Neural-network predictions for real and hypothetical materials (not calculations):

ML-r2SCAN shifted to the HSE06 gap with spin–orbit coupling predicts that cesium platinum telluride (Cs2PtTe) (space group Fm-3m) has a direct absorption edge (α = 1 μm⁻¹) of 1.9 eV.